Values estimated by a neural network for possibly hypothetical materials:

Within ML-r²SCAN+D3, amorphous As₁₀Sb₄₄Te₁₇Se₂₉ (remark: a learned potential made the glass) is found to have a formation energy of -0.06 eV/atom.